Estimates for ideal, clean interfaces

At the ML-r2SCAN+rVV10 level, Cmcm Pd3S(001) on P-3m1 CaZn2P2(0001) (remark: this method failed a lab check: work of separation) shows a work of separation of 1.96 J/m2. According to ML-r2SCAN+rVV10, cubic Rb2SnCl6(111) on cubic ThO2(111) has a work of separation of 0.45 J/m2. At the ML-r2SCAN+rVV10 level, tetragonal ZrO2(001) on tetragonal AgTcO4(001) shows a work of separation of 1.69 J/m2. According to ML-r2SCAN+rVV10, cubic Pt(100) on cubic CuCl(110) (remark: this method failed a lab check: work of separation) has a work of separation of 1.57 J/m2.